formula  space group  case  method  median free path of the heat carriers [nm]
InO48Sb31  P1  at T = 300 K  ML-r²SCAN  18.5
As2F18LiMoNa2  P-1  at T = 300 K  ML-r2SCAN+U  5.5
AgCu2NaO4  P-1  at T = 300 K  ML-r2SCAN+U  18.6
Ba2F2S  I4/mmm  at T = 300 K  ML-r2SCAN+rVV10  21.1
NZP-type BaO24P6Zr4  -  at T = 300 K  ML-r²SCAN  2.14
O5Sc2Ti  Cm  at T = 300 K  ML-r²SCAN  48
Ba2MnSe5Ti  Cmc21  at T = 300 K  ML-r2SCAN+rVV10  14.7
K2Li2BaNiAs2S2  Pmma  at 300 K  ML-r²SCAN  15.0
Gd5FeSnO12  P-1  at 300 K  ML-r2SCAN+U  44
AlMg2O6Sb  R3  at T = 300 K  ML-r²SCAN  83
YAs3O9  Pnma  at 300 K  ML-r²SCAN  22.6
AlTaO4  P3121  at 300 K  ML-r²SCAN  19.7
Ca2H4Pd  Pnma  at T = 300 K  ML-r²SCAN  17.7
Cu2GeO3  Pmmn  at T = 300 K  ML-r2SCAN+U  14.8
Ca3Na2O10Sn3  C2/c  at T = 300 K  ML-r²SCAN  34.9
Cs2GeMg2O7Pu  P-31m  at T = 300 K  ML-r²SCAN  17.0